Predictions of a model fitted to DFT for materials that may not exist (not simulated directly).

ML-r2SCAN+rVV10 run on (Ga2O3)0.495(In2O3)0.374(ZnO)0.131 glass (remark: a learned potential made the glass) finished: Young's modulus = 111 GPa
ML-r2SCAN+rVV10 run on amorphous Hf35Al31Sr22Sc12 oxide (remark: a learned potential made the glass) finished: formation energy = -3.5 eV/atom
ML-HSE06 run on Sc2GaAlTe6 (Pmn21, no. 31), Te-on-Ga antisite (TeGa) (remark: further charges may be stable) finished: transition level above valence band (0/-1) = 0.7 eV
ML-r2SCAN+rVV10 with HSE06 band edges run on CdAl2Te4 (I-4, no. 82), Te-on-Cd antisite (TeCd), defect formation energy minimized over growth conditions (remark: further charges may be stable) finished: formation energy with Fermi level in mid gap = 1.3 eV
ML-HSE06 with spin–orbit coupling run on Hg0.1875Cd0.8125S0.0625Te0.9375/Hg0.625Zn0.3125Cd0.0625S heterojunction grown on Hg0.1875Mg0.8125Te(001) (remark: this method failed a lab check) finished: hole barrier from the first layer into the second = 0.3 eV
ML-r2SCAN+rVV10 run on Cs3K2NaBr6 (C2/m, no. 12) finished: electron effective mass = 0.4 electron masses
ML-r2SCAN+rVV10 with HSE06 band edges run on Rh(100)/1L α-In2Se3 (tetrahedral In down) (remark: this method failed a lab check) finished: electron barrier = 0.1 eV
ML-PBEsol run on V12Pt2Ge7 (P-6, no. 174) finished: shear modulus = 78 GPa
ML-r2SCAN+rVV10 with HSE06 band edges run on In(101)/1L HfS2 (remark: this method failed a lab check) finished: electron barrier = 0.2 eV
ML-r2SCAN run on potassium hexafluorophosphate (KPF6) (R-3, no. 148), (11-20) face finished: surface energy = 0.2 J/m²
ML-HSE06 on a learned potential's paths run on ZnIn3S4 (R-3m), S migration by the vacancy mechanism, charge: -2, path: the easiest finished: migration barrier = 1.0 eV
ML-r2SCAN+rVV10 run on Fd-3m Si(110) on I4122 CdAs2(110) (remark: this method failed a lab check) finished: work of separation = 1.4 J/m²
ML-r2SCAN+rVV10 run on Sn(100)–NbN(110) (rock salt type) interface (remark: this method failed a lab check) finished: work of separation = 2.0 J/m²
ML-r2SCAN+rVV10 with HSE06 band edges run on InF3(10-14) with a Ni3Se2(10-11) overlayer, coincidence cell 2 (remark: this method failed a lab check) finished: electron barrier = 1.4 eV
ML-r2SCAN and HSE06 run on BeCrGeO6 (P-31c, no. 163) finished: static dielectric constant = 32
ML-r2SCAN run on ScMn2SeO3 (P-3m1, no. 164) finished: bulk modulus = 116 GPa
ML-r2SCAN with HSE06's shift run on 65SiO2·35TiO2 glass (remark: a learned potential made the glass; this method failed a lab check) finished: estimated Tauc gap = 4.7 eV
ML-r2SCAN run on sodium lanthanum titanate (NaLaTi2O6) (R3, no. 146) finished: electron effective mass = 1.9 electron masses
ML-r2SCAN+rVV10 run on Pnma BaCu2S2(001) on P63/mmc GaSe(0001) (remark: this method failed a lab check) finished: work of separation = 0.4 J/m²
ML-r2SCAN+U run on Nd2Mo2O7 (Pnnm, no. 58) finished: hole mass = 3 m_e
ML-r2SCAN run on Al0.38Ta0.33Si0.18Hf0.11O1.693N0.188 glass (remark: a learned potential made the glass) finished: static dielectric constant = 12
ML-r2SCAN+rVV10 run on 53.2SiO2·17.5P2O5·12.3Al2O3·16.9GeO2 glass (remark: a learned potential made the glass) finished: Young's modulus = 61 GPa
ML-r2SCAN+rVV10 run on LaMgSb2 (P4/nmm, no. 129), (111) face finished: surface energy = 0.7 J/m²
ML-r2SCAN run on Sr2Sn3 (Immm, no. 71) finished: formation energy = -0.6 eV per atom
ML-HSE06 with spin–orbit coupling run on In0.25Ga0.75Sb/In0.75Al0.25As0.6875Sb0.3125 on GaSb(001) (remark: this method failed a lab check) finished: electron barrier from the first layer into the second = -0.4 eV
ML-r2SCAN+rVV10 run on CaP(10-10) grown on TiAl3(001), coincidence cell 3 (remark: this method failed a lab check) finished: work of separation = 2.2 J/m²
ML-r2SCAN with HSE06 band edges run on Al3Sn2F17 (Cm, no. 8), vacant Sn site (VSn) (remark: further charges may be stable) finished: transition level above valence band (+1/0) = 2.0 eV
ML-r2SCAN run on Li3SbNO3·7H2O (P21) finished: estimated band gap = 3.9 eV
ML-r2SCAN+U+rVV10 run on CdPaCl4 (C2/m, no. 12) finished: hole mass = 8 m_e
ML-r2SCAN+rVV10 with HSE06 band edges run on Cmcm ZrGe2(010) on Pnma Ca2Si(100) (remark: this method failed a lab check) finished: electron barrier = 0.4 eV
ML-r2SCAN+rVV10 with HSE06 band edges run on Ca3BiN(110) with a Ra(111) overlayer (remark: this method failed a lab check) finished: electron barrier = 0.4 eV
ML-r2SCAN+rVV10 with HSE06 band edges run on VSe2/1L GaS (remark: this method failed a lab check) finished: electron barrier = 1.6 eV